Estimates from a network trained on simulations for known or invented materials.

| formula | symmetry | system | functional | remark | result |
|---|---|---|---|---|---|
| FeCo2Ga on 6H-SiC(0001) | - | - | ML-r²SCAN with HSE06 band edges | this method failed a lab check | n-type Schottky barrier 1.03 eV |
| W₃Cd/ZrO₂ stack | - | - | ML-r²SCAN | a learned potential made the glass; this method failed a lab check | effective work function 3.98 eV |
| Y3MnGaS7 | P63 | neutral S vacancy, S-rich | ML-r²SCAN | - | formation enthalpy 3.00 eV |
| (001) V₂SbAsIr₂O₁₂ surface | P4/nbm, No. 125 | from the bulk band edges | ML-r²SCAN+U | - | ionization potential 5.49 eV |
| Pt₅Ga₃ | Pbam, No. 55 | - | ML-r²SCAN | - | free-carrier plasma frequency 3.41 eV |
| La₂O₂Se | Cmm2, No. 35 | - | ML-r²SCAN | - | estimated E_gap 3.02 eV |
| amorphous B0.5Ga0.5O0.91N0.39 on GaN | - | - | ML-r²SCAN with hybrid band edges | a learned potential made the glass; this method failed a lab check | barrier height for electrons going from GaN to B₀.₅Ga₀.₅O₀.₉₁N₀.₃₉ 2.06 eV |
| non-crystalline tungsten silicon aluminum oxide (W₀.₇₅Si₀.₁₄Al₀.₁₁O₂.₆₉₅) | - | - | ML-r²SCAN | a learned potential made the glass | static relative permittivity 8.4 |
| K₃NaCe₃AsSe₈ | P-1, No. 2 | - | ML-r²SCAN+rVV10 | - | estimated E_gap 0.58 eV |
| Fe2As3Se | Pm | - | ML-r²SCAN | - | room-temperature resistivity 51 uOhm cm |
| (-111) K₂PdS₈O₂₆ surface | P-1, No. 2 | from the bulk band edges | ML-r²SCAN | - | ionization potential 7.56 eV |
| hexagonal VP(10-10)/orthorhombic TlF(100) | - | - | ML-r²SCAN+rVV10 with HSE06 band edges | this method failed a lab check | n-type Schottky barrier 1.99 eV |